At the ML-r²SCAN level, RaTeO3 in P21/m shows a hole mass of 1.89 m_e.
According to ML-r²SCAN, amorphous La2O3/WO3-doped SiO2 (8.1 mol% La2O3 and 7.6 mol% WO3) (remark: a learned potential made the glass) has a static dielectric constant of 6.33.
At the ML-PBEsol level, VMn2AlB4 in Pmmm shows a shear modulus of 178 GPa.
At the ML-r²SCAN with hybrid band edges level, the 4H-SiC–a-Si0.8Ni0.2O1.8 interface (remark: a learned potential made the glass; this method failed a lab check) shows an electron barrier of 2.47 eV.
At the ML-RPBE level, the (11-20) Pa2CdC surface in P6_3/mmc shows an adsorption energy of CO by RPBE of -1.90 eV.
At the ML-r²SCAN with HSE06 band edges level, a Tm atom occupying a Ba lattice site in BaMg2O3 in Immm (remark: further charges may be stable; 4f levels left out) shows a transition level above valence band (+1/0) of 4.30 eV.
At the ML-r²SCAN level, Sr3InRhO6 in R-3c shows a static dielectric constant of 12.5.
At the ML-r²SCAN+D3 level, amorphous Sb13Si12Se75 (remark: a learned potential made the glass) shows a formation energy of -0.16 eV/atom.
At the ML-PBEsol level, the (001) surface of Ca2MnPd9 in P4/mmm shows a surface energy of 1.44 J/m².
According to ML-HSEsol, RbK3Cd2Sn2 in P1 has an electronic permittivity of 9.7.
At the ML-PBEsol level, the (100) Mg2Sc3N5 surface in Immm shows a work function of 4.20 eV.
According to ML-r²SCAN, Al2SiPt4O7 in P-1 has a formation energy of -1.97 eV per atom.
According to ML-r²SCAN+rVV10, a Cu2HgSiTe4(001) [I-42m]/Sr2In2O5(100) [Ima2] stack (remark: this method failed a lab check) has a work of separation of 1.37 J/m².
According to ML-r²SCAN+rVV10, monolayer MoSi2N4 on Cu(100) has a unrelaxed work of separation of 0.50 J/m².
At the ML-r²SCAN level, LaMnC in P-1 shows a plasma frequency of 1.83 eV.
According to ML-r²SCAN+rVV10 with HSE06 band edges, MoSSe monolayer (Se side down) contacted by CoSi2(111) (remark: this method failed a lab check) has an electron barrier of 1.41 eV.